Estimated by a model fitted to DFT

## monoclinic HfO2 (P2_1/c), pair made of zirconium on the hafnium site and cadmium on the hafnium site (ZrHf–CdHf)
ML-HSE06 hybrid DFT results
remark: shallow levels aren't counted
donor ionization energy (+/0): 5.32 eV